Task: estimate the ML-DFT (r2SCAN) result for the Y3Si–a-HfO2 interface (remark: a learned potential made the glass).
Answer: unrelaxed work of separation 3.71 J/m²

Task: estimate the ML-HSE06 with spin–orbit coupling result for an AlxGa1−xAs (x = 0.1875)/ZnxCd1−xS (x = 0.5) heterostructure grown on GaAs(001) (remark: this method failed a lab check).
Answer: hole barrier from the first layer into the second 1.41 eV